{"formula": "Hf8C3N2", "sg": "R-3m", "xc": "ML-DFT-r2SCAN", "B_0 [GPa]": 187}
{"formula": "Ca3Cu2O5 (001) surface", "sg": "Immm", "case": "from the bulk band edges", "xc": "ML-DFT-r2SCAN", "VBM depth below vacuum [eV]": 3.36}
{"formula": "ZrO2 with a crystalline NbScN2 metal gate", "xc": "ML-DFT-r2SCAN", "remark": "a learned potential made the glass; this method failed a lab check", "effective work function [eV]": 3.59}
{"formula": "film of TaRu on BP(001)", "xc": "ML-r2SCAN with HSE06 band edges", "remark": "this method failed a lab check", "Schottky barrier height for electrons [eV]": 1.20}
{"formula": "CdS(11-20) (P63mc)/SnSe2(0001) (P-3m1) heterojunction", "xc": "ML-r2SCAN+rVV10 with HSE06 band edges", "valence-band edge of CdS above that of SnSe2 [eV]": 0.03}
{"formula": "MoS2(0001) (R3m)/CaMg2As2(0001) (P-3m1) junction", "xc": "ML-r2SCAN+rVV10", "remark": "this method failed a lab check", "work of separation W_sep [J/m²]": 0.47}
{"formula": "BaSn2Te3 (210) surface", "sg": "P42/mnm", "case": "from the bulk band edges", "xc": "ML-DFT-HSE06", "VBM depth below vacuum [eV]": 4.11}
{"formula": "Sr2NiAg", "sg": "Cmcm", "xc": "ML-DFT-r2SCAN", "ΔH_f [eV per atom]": -0.06}
{"formula": "La2MgIr4Si3", "sg": "P-4m2", "xc": "ML-DFT-r2SCAN", "shear elastic modulus [GPa]": 54}
{"formula": "Al3Te5", "sg": "Pnnm", "xc": "ML-r2SCAN and r2SCAN+rVV10", "static relative permittivity": 10.4}
{"formula": "Rb2O(110) (Fm-3m)/BiAlO3(11-20) (R3c) heterojunction", "xc": "ML-r2SCAN+rVV10 with HSE06 band edges", "valence-band edge of Rb2O above that of BiAlO3 [eV]": 1.51}
{"formula": "Cs6Mn2O7", "sg": "P21/c", "xc": "ML-DFT-r2SCAN", "shear elastic modulus [GPa]": 11.8}
{"formula": "HoMn2HO5", "sg": "Cc", "xc": "ML-r2SCAN+U", "shear elastic modulus [GPa]": 67}
{"formula": "CdIn2GeAs4", "sg": "I-42m", "case": "Pt on As's site", "xc": "an ML model of the study of a defect (r2SCAN+rVV10, against HSE06's band edges)", "remark": "further charges may be stable", "defect formation energy at mid-gap under the most favorable growth conditions [eV]": 2.13}
{"formula": "ZrAs2S7", "sg": "Fddd", "xc": "ML-r2SCAN and r2SCAN+rVV10", "static relative permittivity": 8.5}
{"formula": "FeTiO3", "sg": "Cc", "case": "T/K = 300", "xc": "ML-r2SCAN+U", "isotopically pure lattice thermal conductivity [W/(m·K)]": 7.6}